Formula & Space group & Case & Method & Remark & Result \\
\hline
BiInO3 & R-3c, rhombohedral & - & ML-r2SCANh & without LO-TO splitting & highest zone-center phonon 611 cm-1 \\
InSr2SbTe2 & Pmn2_1, orthorhombic & - & ML-DD-r2SCANH with spin-orbit coupling & - & estimated band gap 1.0 eV \\
Ir6Ga4Pu5Y & R3m, rhombohedral & - & ML-DFT-r2SCAN & - & bulk modulus 130 GPa \\
amorphous Y41Al30Si29 oxide & - & - & ML-DFT-r2SCAN & a learned potential made the glass & estimated gap with tail states 4.5 eV \\
Zn6Au2Mn & C2/m, monoclinic & (203)-oriented surface & ML-DFT-r2SCAN & - & surface energy 1.0 J/m2 \\
NiZn2Li & I4/mmm, tetragonal & - & ML-DFT-r2SCAN & - & resistivity at 300 K 7 μΩ cm \\
CuNpO8Te2 & P-1, triclinic & V_Np & ML-r2SCAN with HSE06 band edges & further charges may be stable & transition level above valence band (0/-1) 0.9 eV \\
TiCa2Sr2SiSe8 & P3m1, trigonal & - & ML-DFT-r2SCAN & - & formation energy -1.7 eV/atom \\
CrIn2SbO8 & Cmmm, orthorhombic & neutral V_O, O-rich chemical potentials & ML-r2SCAN+U & - & formation energy 1.7 eV \\
Sc4TiGa5 & P4/mmm & - & ML-DFT-r2SCAN & - & bulk modulus 89 GPa \\
C18H14Cl4Bi2O6 & P2_1, monoclinic & - & ML-r2SCAN+rVV10 & - & formation energy -0.4 eV/atom \\
monolayer MoTe2 supported on NiAl(110) & - & - & ML-r2SCAN+rVV10 & - & unrelaxed work of separation 0.8 J/m² \\